# Machine-learning estimates

ML-r2SCAN predicts that Sc3Si2Ni6Sn3B3Ir [P4/mmm] has a plasma frequency of 3.44 eV.
ML-r2SCAN gives Hf2Rh3Zn [P-3m1] a plasma frequency of 3.79 eV.